A machine-learned model estimated all of the following values to approximate the stated functional; they are not calculations or measurements. Some random noise has been added.

Q: What is the estimated r²SCAN+rVV10 film-substrate work of separation (including relaxation, with the impurity remaining on the surface where it is more stable) for the NiAl(110)/ReB₂(10-10) boundary decorated with O at a coverage of 1/3 ML (remark: this method has passed no lab check, and failed one on pairs that react)? A: 2.2 J/m^2.
For a system consisting of the Au(001)-on-LiYF₄(112) interface carrying B at a coverage of 0.53 ML (remark: this method failed a lab check: a work of adhesion's change between two substrates), the estimated r²SCAN+rVV10 relaxed separation work is about 0.52 J/m^2.
According to estimated r2SCAN, the relaxed work of separation for W(110) on ZrC(110) with 4.8 Cr atoms per square nanometre trapped beneath the film (remark: not checked against measurements) equals 4.0 J/m^2.
Estimated r2SCAN | W₂C(101) coated with Ag(111), with Cl at a coverage of 0.75 ML at the boundary (remark: not checked against measurements) | work of separation (relaxed separated slabs minus the joined interface, per unit area, with the impurity on its preferred side) | 0.5 J/m^2
If estimated r2SCAN is used for an overlayer of Cu(001) on baddeleyite-structured ZrO₂(-111) with 5.6 atoms of O per square nanometre at the buried interface (remark: not checked against measurements), the resulting relaxed work of separation is about 0.8 J/m^2.
Within the estimated r²SCAN+rVV10 approximation, the relaxed work of adhesion for the Pd(001)/PtCoO₂(01-12) junction incorporating 5.8 atoms/nm² of Cl (remark: this method has passed no lab check, and failed one on pairs that react) takes the value 1.01 J/m^2.
Modelling In(101)/ScB₂(10-11) with F at a dose of 9.6e14 cm^-2 between film and substrate (remark: not checked against measurements) with estimated r2SCAN, one finds that the interfacial work of separation (both surfaces relaxed, impurity retained by the one that binds it more strongly) is 0.20 J/m^2.
For a system consisting of the La(001)/Hf-terminated SrHfO₃(101) junction incorporating 1.44 ML of S (remark: not checked against measurements), the estimated r2SCAN film-substrate work of separation (including relaxation, with the impurity remaining on the surface where it is more stable) is 1.5 J/m^2.
In this work, the relaxed adhesion energy (work per area to split the interface, minimized over which surface keeps the impurity) for the Sn(100)/CoSi₂(111) interface after the addition of an amount of F equivalent to 1 ML (remark: not checked against measurements) at the estimated r2SCAN level is 0.3 J/m^2.
For a system consisting of the Pd(111)/baddeleyite-structured HfO₂(111) junction incorporating 1.0e15 atoms/cm² of N (remark: this method failed a lab check: a work of adhesion's change between two substrates), the estimated r²SCAN+rVV10 relaxed separation work is 0.4 J/m^2.
If you need the relaxed work of separation (cost per unit area of detaching the film, with the impurity on the more favourable face) for Nb-terminated NbB₂(0001) coated with Sb(0001), with 2.8 atoms of H per square nanometre at the boundary (remark: this method has passed no lab check, and failed one on pairs that react), estimated r²SCAN+rVV10 gives 1.8 J/m^2.
Estimated r²SCAN+rVV10 predicts the relaxed adhesion energy (work per area to split the interface, minimized over which surface keeps the impurity) for Ti(0001) bonded to CaF₂(111) with 6.7 B atoms per square nanometre in between (remark: this method failed a lab check: a work of adhesion's change between two substrates) to be 1.2 J/m^2.
Estimated relaxed work of separation for Mg(0001) on W-terminated WC(0001) with F impurities at 6.1e14 cm⁻² trapped beneath the film (remark: not checked against measurements) (estimated r2SCAN): 2.3 J/m^2.
